Approximate values from a learned model (not calculations):

[ML-r2SCAN+rVV10] ordered In0.875Ga0.125P [#216], at 300 K: isochoric heat capacity = 1.51 MJ/(m³ K)
[ML-r2SCAN+rVV10] Al2RaS4 [#66]: hydrostatic bulk modulus = 34 GPa